Surrogate-model predictions

I41/amd Sn(100) on Pnma Ni2Ge(001) by ML-r2SCAN+rVV10 → work of separation W_sep 3.01 J/m²
Ni₃Sn₄(001) deposited on Pt₃Te₄(0001) by ML-r2SCAN+rVV10 → work of separation W_sep 1 J/m²
WTe₂(001) deposited on BaAg₂(011) by ML-r2SCAN+rVV10 → work of separation W_sep 0.79 J/m²
Fm-3m NdTe(100) on P4132 Ta3Al2C(100) by ML-r2SCAN+rVV10 → work of separation W_sep 1.96 J/m²
Nb₃Au(100) deposited on BaZnOS(010) by ML-r2SCAN+rVV10 (remark: this method failed a lab check: work of separation) → work of separation W_sep 1.22 J/m²
Pd(111) deposited on MoSi₂(101) by ML-r2SCAN+rVV10 → work of separation W_sep 4.41 J/m²
Nb₃Au(110) deposited on NbB(001) by ML-r2SCAN+rVV10 → work of separation W_sep 4.79 J/m²
PaAs(100) deposited on LaZn(100) by ML-r2SCAN+rVV10 → work of separation W_sep 1.85 J/m²
YMg(110) deposited on LaCuO₂(112̄0) by ML-r2SCAN+rVV10 (remark: this method failed a lab check: work of separation) → work of separation W_sep 1.47 J/m²
CuAu(101)–X1 oxyorthosilicate-type La₂SiO₅(100) interface by ML-r2SCAN+rVV10 (remark: this method failed a lab check: a work of adhesion's change between two substrates) → work of separation W_sep 0.92 J/m²
SnO₂(100) deposited on In₂Si₂O₇(010) by ML-r2SCAN+rVV10 → work of separation W_sep 0.95 J/m²
TiS₂(0001) deposited on InN(101̄0) by ML-r2SCAN+rVV10 → work of separation W_sep 0.77 J/m²
ScPt₃(111) deposited on VNi₃(112) by ML-r2SCAN+rVV10 → work of separation W_sep 4.35 J/m²
SrO(100) deposited on SnF₄(001) by ML-r2SCAN+rVV10 → work of separation W_sep 0.43 J/m²
FePt(101) deposited on PtGe₂(110) by ML-r2SCAN+rVV10 → work of separation W_sep 2.37 J/m²
Sc(0001)–Sc-terminated aluminium diboride-type ScB₂(112̄1) interface by ML-r2SCAN+rVV10 (remark: this method has passed no lab check, and failed one on pairs that react) → work of separation W_sep 2.41 J/m²
P4/mmm TiAl(101) on Pnna GeAsSe(001) by ML-r2SCAN+rVV10 (remark: this method failed a lab check: work of separation) → work of separation W_sep 1.62 J/m²
Cu(111) deposited on CaCd₂As₂(0001) by ML-r2SCAN+rVV10 (remark: this method failed a lab check: work of separation) → work of separation W_sep 1.44 J/m²
CuGaO₂(011̄2) deposited on GaSb(110) by ML-r2SCAN+rVV10 → work of separation W_sep 0.68 J/m²
Cmcm TiSi2(001) on P-3m1 Nd2O3(0001) by ML-r2SCAN+rVV10 (remark: this method failed a lab check: work of separation) → work of separation W_sep 1.26 J/m²
Tl(0001)–molybdite-type MoO₃(100) interface by ML-r2SCAN+rVV10 (remark: this method failed a lab check: a work of adhesion's change between two substrates) → work of separation W_sep 0.79 J/m²
P-3m1 SrMg2Bi2(0001) on P21 Te2O5(100) by ML-r2SCAN+rVV10 → work of separation W_sep 2.51 J/m²
Ni₃Sn₄(001) deposited on TmAu(110) by ML-r2SCAN+rVV10 → work of separation W_sep 2.34 J/m²
AlAs(100) deposited on Ba₂CaWO₆(110) by ML-r2SCAN+rVV10 → work of separation W_sep 1.9 J/m²
Au(001)–Si-terminated W5Si3-type W₅Si₃(110) interface by ML-r2SCAN+rVV10 (remark: this method has passed no lab check, and failed one on pairs that react) → work of separation W_sep 2.35 J/m²
Cu(110) deposited on Zr₂Se(010) by ML-r2SCAN+rVV10 → work of separation W_sep 2.82 J/m²
rock-salt NbN(100) deposited on SrS₂(001) by ML-r2SCAN+rVV10 (remark: this method failed a lab check: work of separation) → work of separation W_sep 2.02 J/m²
Hf(0001) on YAlO3(001) (orthorhombic perovskite structure) by ML-r2SCAN+rVV10 (remark: this method failed a lab check: a work of adhesion's change between two substrates) → work of separation W_sep 2.44 J/m²
Cd(101̄0) deposited on PdGe(111) by ML-r2SCAN+rVV10 → work of separation W_sep 1.97 J/m²
SiO₂(001) (P4₁2₁2) deposited on CrGeTe₃(0001) by ML-r2SCAN+rVV10 → work of separation W_sep 0.5 J/m²
I4/mmm WSi2(101) on P63/mmc Cr2AlC(10-10) by ML-r2SCAN+rVV10 → work of separation W_sep 2.18 J/m²
SrS(100) deposited on SrSe(100) by ML-r2SCAN+rVV10 → work of separation W_sep 1.1 J/m²